A fitted model's guesses for real and hypothetical materials

When AgAs3H2O9 (space group P-1) is calculated with ML-r²SCAN, the electron effective mass m* is 0.46 m₀.
When As2CoO10Ti2 (space group P21/c) is calculated with ML-r2SCAN+U, the electron effective mass m* is 7.0 m₀.
When As3SbSe6 (space group P21/m) is calculated with ML-r2SCAN+rVV10, the electron effective mass m* is 0.273 m₀.
We ran ML-r2SCAN+rVV10 on Cu2GaInSe2Te2 (space group C2) and found that its electron effective mass m* is 0.074 m₀.
We ran ML-r2SCAN+rVV10 on RbSr2LaTe4 (rubidium strontium lanthanum telluride) (space group P2/m) and found that its electron effective mass m* is 0.50 m₀.
When BI3Rb (space group Pnnm) is calculated with ML-r2SCAN+rVV10, the electron effective mass m* is 0.97 m₀.
When K2GdScS4 (space group P2/m) is calculated with ML-r2SCAN+rVV10, the electron effective mass m* is 0.76 m₀.
We ran ML-r²SCAN on rubidium tetrachlorogallate (space group P21/c) and found that its electron effective mass m* is 0.58 m₀.